Properties predicted by machine learning for materials that may not exist:

Formula; Symmetry; Case; Functional; Remark; Result
interface of InGaAs (In fraction 0.9375) with HgCdS (Hg fraction 0.3125), coherently strained to (001)-oriented InAs; -; -; ML-HSE06 + spin-orbit coupling; this method failed a lab check; VBO (In0.9375Ga0.0625As − Hg0.3125Cd0.6875S) 0.82 eV
Mn2RhAl; P4/mmm, no. 123; (1 1 1) surface plane; ML-DFT-r2SCAN; -; work function Φ 4.54 eV
NaGaH4; Pnma, no. 62; -; ML-DFT-r2SCAN; -; bulk modulus B_0 16.2 GPa
SrZn15S16; P2_1, no. 4; -; ML-DFT-r2SCAN; -; m_e* 0.224 m₀